{"compound": "Ge5Zn6", "space_group": "C2/m", "method": "ML-r2SCAN meta-GGA", "Drude plasma frequency [eV]": 3.04}
{"compound": "Pnma GdGaO3(100) on Cmcm AgCuS(010)", "method": "ML-r²SCAN+rVV10", "remark": "this method failed a lab check", "interface separation energy [J m-2]": 0.89}
{"compound": "orthorhombic Ag4Zn2RbP13", "space_group": "C2221, orthorhombic", "method": "ML-r2SCAN meta-GGA", "ε_s": 13.5}
{"compound": "amorphous Hf0.82Na0.12Sc0.06OxNy (N/(N+O) = 0.5)", "method": "ML-r²SCAN+rVV10", "remark": "a learned potential made the glass", "Young's modulus (Y) [GPa]": 145}
{"compound": "tetragonal AlCd2Ca (113) surface", "space_group": "P4/mmm, tetragonal", "method": "ML-r2SCAN meta-GGA", "work function [eV]": 3.37}
{"compound": "InxAl1−xP (x = 0.5625)/GaAs1−xSbx (x = 0.9375) heterostructure, (110) orientation, at the in-plane lattice constant of GaAs", "method": "ML-HSE06 with spin–orbit coupling", "remark": "this method failed a lab check", "band offset CBM(GaAs0.0625Sb0.9375) − CBM(In0.5625Al0.4375P) [eV]": -0.11}
{"compound": "monoclinic Ag2Cu2ScSr", "space_group": "P2/m, monoclinic", "method": "ML-r2SCAN meta-GGA", "estimated bandgap energy [eV]": 0.00}
{"compound": "orthorhombic Pd3Nd2B6", "space_group": "Cmmm, orthorhombic", "method": "ML-r2SCAN meta-GGA", "B_0 [GPa]": 175}